These calculated values have been blurred a little, so none is exact

1. polar orthorhombic HfO2, aluminum in place of one hafnium atom paired with fluorine substituting for oxygen: approximate HSE06 binding energy (positive if they attract) (Al_Hf(-1) + F_O(+1) → Al_Hf–F_O(0)) 0.58 eV